Learned estimates of DFT results for known or invented materials (not calculations).

MgIr2 on an AlGaN2(000-1) substrate
functional: ML-r2SCAN with HSE06 band edges
remark: this method failed a lab check
n-type Schottky barrier height: 2.06 eV